Estimates from a network trained on simulations for materials that may not exist

ML-DFT (r2SCAN) gives Sr12Ca3YF33 in R3m a m_h* of 11.4 mₑ.

ML-r2SCAN+U predicts that a neutral oxygen vacancy defect in NiCr₂Ti₃(PO₄)₆ in P1 (O-rich) has a defect formation enthalpy ΔH_f of 4.48 eV.